Machine-learning estimates, not calculations

According to ML-estimated r²SCAN+rVV10, CoSi2(111) on top of MoP(10-11) has a work of separation per unit area of 3.14 J m-2.
At the ML-estimated r²SCAN+rVV10 level, P-3m1 Ti2O(10-10) on P42/mnm TiO2(100) (remark: this method failed a lab check: work of separation) shows a work of separation per unit area of 4.51 J m-2.
According to ML-estimated r²SCAN+rVV10, Ta2B(001) on top of SrMg(100) has a work of separation per unit area of 2.58 J m-2.
At the ML-estimated r²SCAN+rVV10 level, Rh(100) on top of ZnO(11-20) (remark: this method failed a lab check: work of separation) shows a work of separation per unit area of 2 J m-2.